{"compound": "La11In6Ge3W", "space_group": "Im-3m, No. 229", "system": "neutral vacancy on the In sublattice (V_In), In-rich", "method": "ML-r²SCAN", "formation energy [eV]": 1.56}
{"compound": "Mo2FeAl3", "space_group": "R-3m, No. 166", "system": "(02-21)-oriented surface", "method": "ML-r²SCAN", "γ_surf [J m⁻²]": 2.26}